Values estimated by a neural network for real and hypothetical materials (not calculations).

At the ML-r²SCAN+rVV10 with HSE06 band edges level, Fddd TiGe2(010) on Cc Cu2SiSe3(010) (remark: this method failed a lab check) shows an electron Schottky barrier of 0.66 eV.